Estimated by a model fitted to DFT

With ML-predicted hybrid DFT (HSE06), we obtain for a Be–Be defect pair (Be<sub>Hf</sub>–Be<sub>Hf</sub>) in monoclinic HfO<sub>2</sub> (P2<sub>1</sub>/c) a binding energy (positive if they attract) (Be_Hf(0) + Be_Hf(0) → Be_Hf–Be_Hf(0)) of 1.95 eV.
With ML-predicted DFT (r2SCAN), we obtain for Ca<sub>i</sub> diffusion in 4H-SiC (doubly positive) a migration barrier of 2.39 eV.